{"formula": "BiYPtMg", "sg": "Amm2", "xc": "ML-r2SCAN", "formation energy per atom including spin-orbit coupling [eV atom⁻¹]": -0.84}